Estimates for ideal, clean interfaces

cubic Fe₄N(111)/cubic LaRh₂(111) stack by surrogate r²SCAN+rVV10 -> W_sep 3 J m⁻²
cubic NbRh₃(110)/cubic Yb(100) stack by surrogate r²SCAN+rVV10 -> W_sep 3.52 J m⁻²
Y₂O₃(110)/Ni(001) interface by surrogate r²SCAN+rVV10 (remark: this method failed a lab check: a work of adhesion's change between two substrates) -> W_sep 1.66 J m⁻²
Pm-3m FeCo(110) on I-42d CuPN2(110) by surrogate r²SCAN+rVV10 (remark: this method failed a lab check: work of separation) -> W_sep 2.68 J m⁻²
cubic NaI(100)/orthorhombic BaGeO₃(001) stack by surrogate r²SCAN+rVV10 -> W_sep 0.49 J m⁻²
Pnnm RuP2(010) on C2/c Nb2O5(100) by surrogate r²SCAN+rVV10 -> W_sep 1.27 J m⁻²
hexagonal TaSi₂(101̄0)/cubic SiGe(110) stack by surrogate r²SCAN+rVV10 (remark: this method failed a lab check: work of separation) -> W_sep 2.61 J m⁻²
cubic Nb(111)/cubic ThO₂(110) stack by surrogate r²SCAN+rVV10 (remark: this method failed a lab check: work of separation) -> W_sep 1.94 J m⁻²
hexagonal LaZn₅(101̄0)/orthorhombic InGaN₂(100) [wurtzite (11-20)] stack by surrogate r²SCAN+rVV10 (remark: this method failed a lab check: work of separation) -> W_sep 2.42 J m⁻²
Sr(001) on C(111) (diamond structure) by surrogate r²SCAN+rVV10 (remark: this method failed its lab check) -> W_sep 1.25 J m⁻²
cubic Mo₃Ge(100)/hexagonal Os(101̄1) stack by surrogate r²SCAN+rVV10 -> W_sep 5.38 J m⁻²
hexagonal Ta₂AlC(0001)/monoclinic AlNbO₄(001) stack by surrogate r²SCAN+rVV10 (remark: this method failed a lab check: work of separation) -> W_sep 2.28 J m⁻²
BeAl₂O₄(100)/Pd(001) interface by surrogate r²SCAN+rVV10 (remark: this method failed a lab check: a work of adhesion's change between two substrates) -> W_sep 1.73 J m⁻²
I-42d AgGaS2(101) on I-42d ZnCN2(110) by surrogate r²SCAN+rVV10 -> W_sep 1.07 J m⁻²
monoclinic Sc₂Si₂O₇(110)/cubic KMnF₃(111) stack by surrogate r²SCAN+rVV10 -> W_sep 1.1 J m⁻²
TiSi₂(010) (Fddd)/hexagonal CaAgAs(101̄0) stack by surrogate r²SCAN+rVV10 (remark: this method failed a lab check: work of separation) -> W_sep 1.96 J m⁻²
tetragonal CoPt(101)/monoclinic Pd₅B₂(201) stack by surrogate r²SCAN+rVV10 -> W_sep 3.33 J m⁻²
orthorhombic IrSi(011)/orthorhombic SrRuO₃(010) stack by surrogate r²SCAN+rVV10 -> W_sep 2.44 J m⁻²
cubic LaSb(100)/rhombohedral YOF(0001) stack by surrogate r²SCAN+rVV10 (remark: this method failed a lab check: work of separation) -> W_sep 0.43 J m⁻²
hexagonal MoS₂(0001)/tetragonal Na₄OI₂(001) stack by surrogate r²SCAN+rVV10 -> W_sep 0.24 J m⁻²
cubic LaMg(110)/tetragonal Gd₂BiO₂(001) stack by surrogate r²SCAN+rVV10 -> W_sep 2.39 J m⁻²
hexagonal Ti(0001)/cubic TaC(100) stack by surrogate r²SCAN+rVV10 -> W_sep 3.78 J m⁻²
orthorhombic Y₄C₅(010)/hexagonal LaGa₂(0001) stack by surrogate r²SCAN+rVV10 -> W_sep 2.63 J m⁻²
cubic NbN(100)/rhombohedral RbSmSe₂(0001) stack by surrogate r²SCAN+rVV10 (remark: this method failed a lab check: work of separation) -> W_sep 0.27 J m⁻²
tetragonal Nb₄N₅(001)/tetragonal FeNi(001) stack by surrogate r²SCAN+rVV10 -> W_sep 3.2 J m⁻²
F-43m InP(111)A on R-3m RbSmS2(0001) by surrogate r²SCAN+rVV10 -> W_sep 0.27 J m⁻²
cubic Nb₃Ge(111)/rhombohedral Bi₂GeTe₄(0001) stack by surrogate r²SCAN+rVV10 (remark: this method failed a lab check: work of separation) -> W_sep 2.18 J m⁻²
cubic NdPt₂(100)/hexagonal Mg(0001) stack by surrogate r²SCAN+rVV10 -> W_sep 2.42 J m⁻²
tetragonal CsN₃(110)/tetragonal AgLaOS(102) stack by surrogate r²SCAN+rVV10 -> W_sep 0.23 J m⁻²
Pd(111) on LaB6(111) (calcium hexaboride structure) by surrogate r²SCAN+rVV10 (remark: this method has passed no lab check, and failed one on pairs that react) -> W_sep 2.96 J m⁻²
Fddd TiSi2(001) on P63/mmc Ti3Al(10-10) by surrogate r²SCAN+rVV10 -> W_sep 4.09 J m⁻²
cubic ZnSe(111)A/rhombohedral TlBiTe₂(0001) stack by surrogate r²SCAN+rVV10 -> W_sep 0.29 J m⁻²